These calculated values have been blurred a little, so none is exact.

If approximate r2SCAN (Ansatz, unrelaxed, k points: 2, spin orbit: False) is used for the In impurity occupying Si site 1 in atomic plane 1 of an amorphous Ti0.62(Si,Ge)0.38 contact to Si0.5Ge0.5 (sample 3, neighbouring atoms: 3 Ti, 2 Ge and 1 Si), the resulting ΔΦ_Bn is about 0.0 eV.
Approximate r2SCAN (VASP, relaxed) ΔΦ_Bn for the Al_Ge substitutional defect with 2 Ti, 3 Ge and 1 Si neighbours in the a-Ti0.33(Si,Ge)0.67 contact layer on Si0.5Ge0.5 (site 4 of sample 4): about 0.07 eV.
Here the ΔΦ_Bn for Sn for Si in plane 4 (site 3, with 4 Si as neighbours) at a contact of amorphous Ni0.50Si0.50 on Si, sample 4 is given by approximate HSE06 with spin–orbit coupling as 0.0 eV.
The approximate r2SCAN (Ansatz, unrelaxed) functional places the ΔΦ_Bn for the S-for-Si substitution in layer 3 of a-Ti0.33(Si,Ge)0.67/Si0.5Ge0.5 interface sample 4 (site 2, NN: 1 Ge + 3 Si) at -0.21 eV.
What does approximate HSE06 with spin–orbit coupling give for the ΔΦ_Bn of the In impurity occupying Si site 4 in atomic plane 2 of an amorphous Ni0.50(Si,Ge)0.50 contact to Si0.5Ge0.5 (sample 4, neighbouring atoms: 1 Ni, 2 Ge and 2 Si)? about -0.05 eV.
In approximate r2SCAN (VASP, relaxed, k points: 4), the ΔΦ_Bn associated with substitutional Al on Ge site 4, coordinated by 3 Ti, 2 Ge and 1 Si, in atomic layer 1 of the Si0.5Ge0.5/amorphous Ti0.50(Si,Ge)0.50 interface (sample 9) is 0.16 eV.
In this work, the ΔΦ_Bn for Si-site Al at the junction of amorphous Ti0.50Si0.50 with Si (sample no. 7, layer 2, site no. 2, local environment: 1 Ti, 4 Si) at the approximate HSE06 with spin–orbit coupling level is about 0.0 eV.
Note that the approximate r2SCAN (VASP, relaxed, k points: 3, spin orbit: False) ΔΦ_Bn for interstitial Sb in the amorphous film of an a-Ti0.50Si0.50/Si contact (site 2, 3 Ti and 6 Si neighbors, wide sample 7) is -0.08 eV.
